Surrogate-model predictions

With ML-predicted HSE, we obtain for Fe on Si's site next to Lu on Si's site in beta-Si3N4 (space group P63/m) an E$_b$ (energy cost of separating the pair) for neutral pair from neutral constituents of 0.71 eV. With ML-estimated HSE, we obtain for the K–In complex (K$_{\mathrm{i}}$–In$_{\mathrm{Ga}}$) in GaN an E$_b$ (energy cost of separating the pair) for neutral pair from neutral constituents of 0.08 eV. With ML-HSE, we obtain for Ca on W's site next to Mn on W's site in 2H-WSe2 (space group P63/mmc) an E$_b$ (energy cost of separating the pair) for p-type limit, E$_F$ = E$_v$ of 0.55 eV. With ML-predicted HSE, we obtain for the Fe–S complex (Fe$_{\mathrm{i}}$–S$_{\mathrm{O}}$) in alpha-quartz SiO$_2$ an E$_b$ (energy cost of separating the pair) for S$_{\mathrm{O}}^{•}$ + Fe$_{\mathrm{i}}^{•}$ ⇌ (S$_{\mathrm{O}}$-Fe$_{\mathrm{i}}$)$^{••}$ of 0.36 eV. Calculations on Na on Hf's site next to Sn on Hf's site in HfSiO4 (space group I41/amd) with surrogate HSE yield an E$_b$ (energy cost of separating the pair) for E$_F$ = E$_v$ + E$_g$/2 of 0.1 eV. Calculations on the Te–Hf complex (Te$_{\mathrm{As}}$–Hf$_{\mathrm{Ga}}$) in GaAs with ML-estimated HSE yield an E$_b$ (energy cost of separating the pair) for Hf$_{\mathrm{Ga}}^{•}$ + Te$_{\mathrm{As}}^{•}$ ⇌ (Hf$_{\mathrm{Ga}}$-Te$_{\mathrm{As}}$)$^{••}$ of -0.36 eV. Calculations on S on O's site next to interstitial Al in θ-Al2O3 (space group C2/m) with ML-estimated HSE yield an E$_b$ (energy cost of separating the pair) for S$_{\mathrm{O}}^{×}$ + Al$_{\mathrm{i}}$′ ⇌ (S$_{\mathrm{O}}$-Al$_{\mathrm{i}}$)′ of 0.72 eV. With ML-predicted HSE, we obtain for Na on Zr's site next to Si on Zr's site in monoclinic ZrO2 (space group P21/c) an E$_b$ (energy cost of separating the pair) for Na$_{\mathrm{Zr}}$′ + Si$_{\mathrm{Zr}}^{×}$ ⇌ (Na$_{\mathrm{Zr}}$-Si$_{\mathrm{Zr}}$)′ of 1.29 eV. Calculations on the Na–Cu complex (Na$_{\mathrm{i}}$–Cu$_{\mathrm{i}}$) in ferroelectric orthorhombic HfO$_2$ with ML-HSE yield an E$_b$ (energy cost of separating the pair) for Cu$_{\mathrm{i}}$′ + Na$_{\mathrm{i}}^{•}$ ⇌ (Cu$_{\mathrm{i}}$-Na$_{\mathrm{i}}$)$^{×}$ of 0.55 eV. With ML-estimated HSE, we obtain for N on C's site next to Sn on C's site in 4H-SiC (space group P63mc) an E$_b$ (energy cost of separating the pair) for N$_{\mathrm{C}}^{•}$ + Sn$_{\mathrm{C}}^{×}$ ⇌ (N$_{\mathrm{C}}$-Sn$_{\mathrm{C}}$)$^{•}$ of 0.27 eV. With ML-predicted HSE, we obtain for the Mg–C complex (Mg$_{\mathrm{Mo}}$–C$_{\mathrm{S}}$) in 2H-MoS$_2$ an E$_b$ (energy cost of separating the pair) for neutral pair from neutral constituents of 1.37 eV. Calculations on the Li–S complex (Li$_{\mathrm{i}}$–S$_{\mathrm{Ge}}$) in Ge with ML-estimated HSE yield an E$_b$ (energy cost of separating the pair) for E$_F$ = E$_v$ + E$_g$/2 of 0.53 eV. With surrogate HSE, we obtain for the Ni–N complex (Ni$_{\mathrm{i}}$–N$_{\mathrm{i}}$) in bixbyite In$_2$O$_3$ (space group Ia$\bar{3}$) an E$_b$ (energy cost of separating the pair) for N$_{\mathrm{i}}^{••}$ + Ni$_{\mathrm{i}}^{••}$ ⇌ (N$_{\mathrm{i}}$-Ni$_{\mathrm{i}}$)$^{••••}$ of -1.35 eV. Calculations on the F–Be complex (F$_{\mathrm{i}}$–Be$_{\mathrm{C}}$) in diamond (C) with estimated HSE yield an E$_b$ (energy cost of separating the pair) for Be$_{\mathrm{C}}$′ + F$_{\mathrm{i}}$′ ⇌ (Be$_{\mathrm{C}}$-F$_{\mathrm{i}}$)′′ of 0.38 eV. Calculations on a vacancy of As next to interstitial N in zinc-blende AlAs (space group F-43m) with ML-estimated HSE yield an E$_b$ (energy cost of separating the pair) for E$_F$ = E$_v$ + E$_g$/2 of 2.34 eV. Calculations on the W–Si complex (W$_{\mathrm{La}}$–Si$_{\mathrm{La}}$) in A-type La$_2$O$_3$ with ML-HSE yield an E$_b$ (energy cost of separating the pair) for n-type limit, E$_F$ = E$_c$ of 0.49 eV. With ML-predicted HSE, we obtain for vanadium at an interstitial site complexed with La at a substitutional site in Si an E$_b$ (energy cost of separating the pair) for La$_{\mathrm{Si}}$′ + vanadium$_{\mathrm{i}}^{•}$ ⇌ (La$_{\mathrm{Si}}$-vanadium$_{\mathrm{i}}$)$^{×}$ of 1.1 eV. With ML-estimated HSE, we obtain for the F–Y complex (F$_{\mathrm{i}}$–Y$_{\mathrm{Ga}}$) in GaP an E$_b$ (energy cost of separating the pair) for neutral pair from neutral constituents of 0.52 eV. Calculations on the O–Nb complex (O$_{\mathrm{N}}$–Nb$_{\mathrm{Al}}$) in AlN with ML-estimated HSE yield an E$_b$ (energy cost of separating the pair) for neutral pair from neutral constituents of 1.32 eV. With ML-estimated HSE, we obtain for the Co–B complex (Co$_{\mathrm{i}}$–B$_{\mathrm{In}}$) in InP an E$_b$ (energy cost of separating the pair) for B$_{\mathrm{In}}^{×}$ + Co$_{\mathrm{i}}^{••}$ ⇌ (B$_{\mathrm{In}}$-Co$_{\mathrm{i}}$)$^{••}$ of 0.32 eV. With ML-estimated HSE, we obtain for Fe on Sc's site next to interstitial Li in cubic Sc2O3 (space group Ia-3) an E$_b$ (energy cost of separating the pair) for Fe$_{\mathrm{Sc}}$′ + Li$_{\mathrm{i}}^{•}$ ⇌ (Fe$_{\mathrm{Sc}}$-Li$_{\mathrm{i}}$)$^{×}$ of 0.72 eV. Calculations on the Cu–Ge complex (Cu$_{\mathrm{i}}$–Ge$_{\mathrm{Mg}}$) in MgO with surrogate HSE yield an E$_b$ (energy cost of separating the pair) for Ge$_{\mathrm{Mg}}^{••}$ + Cu$_{\mathrm{i}}^{••}$ ⇌ (Ge$_{\mathrm{Mg}}$-Cu$_{\mathrm{i}}$)$^{••••}$ of -1.35 eV. With estimated HSE, we obtain for the H–Zn complex (H$_{\mathrm{i}}$–Zn$_{\mathrm{Ge}}$) in α-quartz GeO$_2$ an E$_b$ (energy cost of separating the pair) for Zn$_{\mathrm{Ge}}^{×}$ + H$_{\mathrm{i}}^{•}$ ⇌ (Zn$_{\mathrm{Ge}}$-H$_{\mathrm{i}}$)$^{•}$ of 1.02 eV. With ML-estimated HSE, we obtain for C on N's site next to Ti on Si's site in Si2N2O (space group Cmc21) an E$_b$ (energy cost of separating the pair) for C$_{\mathrm{N}}^{×}$ + Ti$_{\mathrm{Si}}^{×}$ ⇌ (C$_{\mathrm{N}}$-Ti$_{\mathrm{Si}}$)$^{×}$ of -0.26 eV. Calculations on the Sr–N complex (Sr$_{\mathrm{Sn}}$–N$_{\mathrm{O}}$) in rutile SnO$_2$ (space group P4$_2$/mnm) with ML-predicted HSE yield an E$_b$ (energy cost of separating the pair) for neutral pair from neutral constituents of 1.58 eV. Calculations on the W–Se complex (W$_{\mathrm{S}}$–Se$_{\mathrm{S}}$) in 2H-WS$_2$ with surrogate HSE yield an E$_b$ (energy cost of separating the pair) for n-type limit, E$_F$ = E$_c$ of -0.09 eV. With estimated HSE, we obtain for K on B's site next to Si on B's site in h-BN (space group P63/mmc) an E$_b$ (energy cost of separating the pair) for K$_{\mathrm{B}}^{••}$ + Si$_{\mathrm{B}}^{•}$ ⇌ (K$_{\mathrm{B}}$-Si$_{\mathrm{B}}$)$^{•••}$ of -0.48 eV. Calculations on the Se–As complex (Se$_{\mathrm{O}}$–As$_{\mathrm{O}}$) in ZnO with surrogate HSE yield an E$_b$ (energy cost of separating the pair) for As$_{\mathrm{O}}$′ + Se$_{\mathrm{O}}^{×}$ ⇌ (As$_{\mathrm{O}}$-Se$_{\mathrm{O}}$)′ of 0.11 eV. Calculations on the P–N complex (P$_{\mathrm{Ti}}$–N$_{\mathrm{O}}$) in tetragonal SrTiO$_3$ with estimated HSE yield an E$_b$ (energy cost of separating the pair) for N$_{\mathrm{O}}^{••••}$ + P$_{\mathrm{Ti}}^{•}$ ⇌ (N$_{\mathrm{O}}$-P$_{\mathrm{Ti}}$)$^{•••••}$ of 0.81 eV.